# Estimates from a network trained on simulations for real and hypothetical materials

Q: What does ML-r²SCAN+rVV10 with HSE06 band edges give for NiAl (110)/1L SnS (remark: this method failed a lab check)?
A: The electron Schottky barrier is 0.99 eV.

Q: What does ML-r²SCAN+rVV10 with HSE06 band edges give for monolayer GaTe on Ti(0001) (remark: this method failed a lab check)?
A: The electron Schottky barrier is 0.67 eV.

Q: What does ML-r²SCAN+rVV10 with HSE06 band edges give for monolayer ZrSe3 on As(01-12) (remark: this method failed a lab check)?
A: The electron Schottky barrier is 0.41 eV.

Task: estimate the ML-r²SCAN+rVV10 with HSE06 band edges result for Cd (0001)/1L arsenene (remark: this method failed a lab check).
Answer: electron Schottky barrier 0.49 eV

Task: estimate the ML-r²SCAN+rVV10 with HSE06 band edges result for Cu (111)/1L MoSe2 (remark: this method failed a lab check).
Answer: electron Schottky barrier 0.60 eV

Q: What does ML-r²SCAN+rVV10 with HSE06 band edges give for PtTe/1L SnSe2 (remark: this method failed a lab check)?
A: The electron Schottky barrier is 0.17 eV.

Q: What does ML-r²SCAN+rVV10 with HSE06 band edges give for Pt (111)/1L SnO (remark: this method failed a lab check)?
A: The electron Schottky barrier is 1.79 eV.

Q: What does ML-r²SCAN+rVV10 with HSE06 band edges give for Cu (100)/1L SnS2 (remark: this method failed a lab check)?
A: The electron Schottky barrier is 0.47 eV.

Q: What does ML-r²SCAN+rVV10 with HSE06 band edges give for Ti (0001)/1L arsenene (remark: this method failed a lab check)?
A: The electron Schottky barrier is 1.14 eV.

Q: What does ML-r²SCAN+rVV10 with HSE06 band edges give for Pt3Sn (111)/1L h-BN (remark: this method failed a lab check)?
A: The electron Schottky barrier is 3.64 eV.

Task: estimate the ML-r²SCAN+rVV10 with HSE06 band edges result for RuAl (110)/1L MoSe2 (remark: this method failed a lab check).
Answer: electron Schottky barrier 0.82 eV

Q: What does ML-r²SCAN+rVV10 with HSE06 band edges give for NbC (100)/1L HfSe2 (remark: this method failed a lab check)?
A: The electron Schottky barrier is 0.19 eV.

Task: estimate the ML-r²SCAN+rVV10 with HSE06 band edges result for Cu (110)/1L ZrSe2 (remark: this method failed a lab check).
Answer: electron Schottky barrier 0.24 eV

Task: estimate the ML-r²SCAN+rVV10 with HSE06 band edges result for Ag (111)/1L GeSe (remark: this method failed a lab check).
Answer: electron Schottky barrier 0.84 eV

Task: estimate the ML-r²SCAN+rVV10 with HSE06 band edges result for Sb (0001)/1L SnSe (remark: this method failed a lab check).
Answer: electron Schottky barrier 0.89 eV

Task: estimate the ML-r²SCAN+rVV10 with HSE06 band edges result for VTe2/1L HfSe2 (remark: this method failed a lab check).
Answer: electron Schottky barrier 0.27 eV